Estimates, from a fitted model

Each compound, then its ML-estimated formation energy [eV/atom]
dibromine pentoxide (Br2O5) is 0.03
NaBrO2F2 is -1.10
HfIn3 intermetallic is -0.23
holmium samarium cobalt oxide Ho0.05Sm0.95CoO2.982 is -2.62
Fe2GeSn is -0.08
Hf5Sb3 is -0.68
barium ozonide (BaO6) is -0.81
H3VO4 is -1.56
BiSeCl is -0.67
La2V3Co6Ge7 is -0.47
cubic Ti2CoNi intermetallic [Pm-3m] is -0.39
Cl1.6FeI0.4 is -1.03
CeTeCl is -2.16
Co2CCl2O2 is -1.05
potassium yttrium hydride KYH4 is -0.50
NaNdH2CO5 is -2.15
Na6La2S7O23 is -2.14
monoclinic B3AsO6 [C2] is -2.26
hafnium silicide Hf3Si is -0.60
CdNi2 intermetallic is -0.02
Nd4MoS2O6 is -3.12
aluminum monotelluride (AlTe) is -0.52
Cs2TiTeO5 is -2.22
VBr4 is -0.88
YbDyNi2 intermetallic is -0.35
TlBrCl2 is -0.74
Ca3Te4H2O12 is -1.84
GaOs intermetallic is -0.13
Pd3Mo intermetallic is -0.08
monoclinic rhenium zirconium oxide Re1.3Zr1.7O6 [C2/m] is -2.80
Nb2As is -0.58
CdH5C2Cl is -0.24